ML estimates.

Au4 Ba1 Sb2 Sn1 [P4/mmm, no. 123] / ML-r2SCAN+rVV10 / shear modulus G 14.9 GPa
Bi2 O6 W1 [Pca2_1, no. 29], Nb at the W position / an ML model of the study of a defect (r2SCAN, against HSE06's band edges) (remark: further charges may be stable) / E_f(defect) at EF = (EV + EC)/2 for the most favorable chemical potentials 0.58 eV
Pt(111)/YTaO4(010) interface / ML-r2SCAN+rVV10 (remark: this method failed a lab check) / interfacial cleavage energy 0.74 J/m2
amorphous Ta56Cu44 oxide / ML-r2SCAN+rVV10 (remark: a learned potential made the glass) / modulus of elasticity 87 GPa
Ag1 Mg1 O4 P1 [I-4, no. 82] / ML-r2SCAN / estimated energy band gap 2.76 eV
amorphous Ge37Sb16Si7Se40 / ML-r2SCAN+D3 (remark: a learned potential made the glass) / E_form -0.08 eV/atom
O1 S3 Tl2 W1 [Pnma, no. 62] / ML-HSE06+D3 / ΔHf -0.80 eV/atom
Al1 Ga1 Se3 [P-3m1, no. 164] / ML-r2SCAN+rVV10 / shear modulus G 20.2 GPa